Estimates for ideal, clean interfaces

## C2/c ZnSiO3(110)/Pnnm RuSb2(101) stack
ML-r²SCAN+rVV10 results
work of interfacial separation: 0.89 J/m²

## P6_3/mmc Ti(0001)/I4/mcm CuAl2(110) stack
ML-r²SCAN+rVV10 results
work of interfacial separation: 3.59 J/m²